Approximate values from a learned model for possibly hypothetical materials

crystal; functional; remark; result
melt-quenched amorphous La-Si-Ta-O-N (cation ratio La:Si:Ta = 66:30:4, N/(N+O) = 0.14); ML-DFT-HSE06; a learned potential made the glass; predicted electronic band gap taking tail states into account 4.39 eV
amorphous Sr48Pr25Sc14Si13 oxide; ML-DFT-HSE06; a learned potential made the glass; predicted electronic band gap taking tail states into account 4.59 eV
melt-quenched amorphous Si0.38La0.37Al0.25Ox; ML-DFT-r2SCAN; a learned potential made the glass; predicted electronic band gap taking tail states into account 4.44 eV
amorphous As29Si18Ge18S35; ML-r²SCAN+D3; a learned potential made the glass; predicted bandgap without tail states 1.69 eV